Crystal  Symmetry  System  Functional  Remark  Result
Hf$_{2}$TiBN  Cmcm  (130) slab  an ML model of the study of adsorption in HSE06 (starting from r2SCAN's structures)  -  HSE06-calculated hydrogen adsorption energy ΔE_H -1.44 eV
Ca$_{2}$MgO$_{3}$  P222$_{1}$  -  ML-r2SCAN  -  effective mass of electrons 0.57 m₀
Na2B4O7  P-1  neutral O vacancy, O-rich  ML-r2SCAN  -  formation energy 5.85 eV
CrThCu$_{4}$  Cmmm  (131) slab  ML-r2SCAN  -  surface energy γ 1.59 J/m²
Mg$_{3}$Al gate electrode on amorphous Al$_{2}$O$_{3}$  -  -  ML-r2SCAN  a learned potential made the glass  ideal work of separation with unrelaxed surfaces 1.63 J/m²
amorphous 55Al$_{2}$O$_{3}$-37.2SrO-7.8SiO$_{2}$ (mol%)  -  -  ML-r2SCAN+rVV10  a learned potential made the glass  material density 3.36 g/cm³
TlSb2Se3I6Cl3  Cc  -  ML-HSE06+D3  -  ΔE$_{f}$ -0.41 eV per atom
ZrNb31SnW2  Pma2  -  ML-r2SCAN  -  plasma energy 4.98 eV
MnNi$_{12}$As$_{3}$  P4/mmm  -  ML-r2SCAN  -  plasma energy 2.69 eV
andalusite-type Al$_{2}$GeO$_{5}$  -  -  ML-HSE06, on the structure from r2SCAN+U  -  high-frequency dielectric constant (HSE06) 2.75
C18H17FO2S  P-1  -  ML-r2SCAN+rVV10  -  elastic shear modulus 5.0 GPa
NiCrO4  I41/amd  (101) surface, from the bulk band edges  ML-r2SCAN  -  ionization potential 7.21 eV
GaAs/Al$_{0.625}$In$_{0.375}$As (substrate: GaAs(001))  -  -  ML-HSE06 with spin–orbit coupling  this method failed a lab check  E$_{c}$(In$_{0.375}$Al$_{0.625}$As) - E$_{c}$(GaAs) 0.22 eV
barium monotelluride (BaTe)  P6$_{3}$mc  Ba vacancy ($\mathrm{V_{Ba}}$) diffusion, ion charge: 2, path: the easiest  ML-r2SCAN+rVV10 on a learned potential's paths  -  E$_{m}$ 0.85 eV
Tc$_{6}$GeSi  P4/mmm  (102) slab  ML-r2SCAN  -  Cl adsorption energy (r2SCAN) -1.79 eV
Cs$_{2}$P$_{3}$(100) [Fmmm]/KNdS$_{2}$(10-14) [R-3m] junction  -  -  ML-r2SCAN+rVV10  this method failed a lab check  work of separation W$_{sep}$ 0.30 J/m²
B$_{2}$NbO$_{5}$  I4/m  (101) slab  ML-r2SCAN  -  surface energy γ 0.51 J/m²
Ca2LaTaO6  R3  -  ML-r2SCANh  -  predicted energy band gap 5.65 eV
Sc5O7  C2/m  -  ML-HSE06  -  predicted energy band gap 0.00 eV
K0.5Ag0.5NbO3/Sr0.5Pb0.5Hf0.5Ge0.5O3 on PrScO3(001)  -  -  an ML model of a dielectric-dependent hybrid with spin–orbit coupling  this method failed a lab check  E$_{c}$(Sr$_{0.5}$Pb$_{0.5}$Hf$_{0.5}$Ge$_{0.5}$O$_{3}$) - E$_{c}$(K$_{0.5}$Ag$_{0.5}$NbO$_{3}$) 2.04 eV
Ba$_{4}$Y$_{2}$AlTe$_{2}$F$_{14}$  R3m  at 300 K  ML-r2SCAN  -  lattice thermal conductivity κ$_{l}$ in the absence of isotopic disorder 1.08 W m⁻¹ K⁻¹
A15 molybdenum  -  dilute Ru impurity  ML-r2SCAN  -  solution enthalpy referenced to the pure solute element 0.01 eV
amorphous Mg oxynitride with 48% N  -  -  ML-r2SCAN  a learned potential made the glass  static dielectric constant 11.6
Cu3TaTe4  I4mm  -  ML-r2SCAN+rVV10  -  elastic shear modulus 23.3 GPa